Estimates, from a fitted model

Columns: ML-estimated highest optical phonon frequency [cm^-1]; ML-estimated thermal expansion coefficient α [ppm/K]; ML-estimated volume modulus [GPa]; ML-estimated heat of formation [eV/atom]; ML-estimated elastic modulus E [GPa]
Rh6CoBr10, 298 20.2 35.4 -0.48 38.8
Ti3GaC, 667 8.5 151 -0.69 248
GaBiS (Pnma), 318 15.5 31.6 -0.52 40.2
MgSiAg2O4, 949 6.4 101 -2.02 60
Sr2SbAsO6, 852 12.2 62 -2.37 75
YZnO3, 652 9.0 155 -2.81 158
HgSiN2, 1010 6.4 158 -0.42 196
La3Nb2FeO11, 802 8.4 155 -3.22 164
Ba0.3Eu0.7Fe2Se3, 290 14.9 37.9 -1.00 49.7
Gd4SnH2, 537 13.2 57 -0.70 82
Fe(BrO3)3, 890 23.3 33.0 -0.25 44.8
Cu4Ta2O9, 827 7.4 114 -1.84 139
Si1.4Ge0.6N2O, 1070 3.0 113 -1.54 202
NaPH4O5, 3144 25.3 31.3 -1.72 42.1
YbTiNbO6, 876 6.8 164 -3.36 201
YCr3(BO3)4, 1315 6.0 192 -2.75 229
LiBr0.55Cl0.45, 219 45.8 29.9 -1.95 44.3
Sm4Al2SiSn4O19, 894 7.5 171 -3.00 197
CoIrO3 (R-3), 645 7.6 214 -1.08 186
KTa3S6 (P-3m1), 422 15.3 43.2 -1.30 66
Pr0.04La0.96O3H3 (P63/m), 3612 16.6 57 -2.08 62
MgCl2O6, 1116 37.3 21.3 -0.68 35.8
CaIn2As2O7, 840 12.0 68 -1.96 73
Cd2In3P5Sr, 323 10.7 59 -0.46 77